Estimates, from a fitted model

For each compound: ML-estimated dielectric constant; ML-estimated bandgap [electron volts]; ML-estimated elastic modulus [gigapascals]; ML-estimated bulk modulus B [GPa]; ML-estimated thermal expansion coefficient [10⁻⁶/K]
PdCl3: 5.9 1.6 24 20.5 26.7
KInC₃Cl₄O₁₈: 5.9 5.6 22 15.2 34.9
Ba₂HoNb₀.₃Ta₀.₇Ce₀.₀₁₈O₆.₀₃₆: 35 4.0 210 150 7.2
LaAlTe₃: 17 1.1 47 40.0 14.9
TmIrNbO₆: 19 1.0 170 165 6.3
Sr₃CaNb₂O₉: 33 3.9 180 124 10.2
AgTa₀.₇Nb₀.₃O₃: 360 2.9 180 159 8.1
Y₂SrPtBr₄O₁₅: 8 2.8 61 46.7 23.4
SrTi(SiO₃)₃: 9 4.4 160 119 3.2
Rb₁.₉₂K₀.₀₈MnF₄: 7.0 6.0 50 44.4 21.8
O₈PbRuSr₄: 19 0.9 130 110 11.3
LiNdPdO₃: 14 1.5 150 111 10.9
NbTe₂F (space group Pm-3m): 28 0.66 58 36.1 14.8
Ba₂GdNb₀.₉₉Ta₀.₀₁Ce₀.₀₁₈O₆.₀₄: 44 4.0 170 141 7.2
Pr2Ti2O5Se2: 32 1.3 130 104 9.8
LaFe₂O₄: 24 0.9 140 128 9.7